Estimates, from a fitted model

Columns: ML-estimated band-gap energy [eV]; ML-estimated enthalpy of formation from the elements [eV atom⁻¹]
Bi2 La4 Ni1 S10 is 1.11, -1.58
Bi8 Na2 Se13 is 0.49, -0.44
Cl4 Cs2 I2 Se1 is 2.03, -1.14
Cs₁.₈Rb₀.₂SnF₆ is 7.59, -2.98
Mn3 O24 Sb6 Y4 is 2.64, -2.39
Sn5Tl4As8Se24 is 1.17, -0.29
Ag1 Mo2 O8 Y1 (P2/c, #13) is 2.86, -2.24
Ca₃Mn₁.₉₈Sr₀.₀₂O₇ is 1.33, -2.69
Ag3 As1 Nb2 Se11 is 1.14, -0.42
Ge₀.₆Pb₀.₄Se₂ is 1.59, -0.34
Mg2 N2 Yb1 is 1.52, -1.18
K₂Zn₀.₉Co₀.₁Mo₂O₈ is 2.93, -2.10
MgZr₀.₄Ti₀.₆O₃ is 4.06, -3.34
K1.8Tl0.2MgGe3O8 is 4.66, -2.18
Mn2Al2O7 (C2/m) is 2.16, -2.54
Cu₁.₈Ni₀.₂O is 2.41, -0.65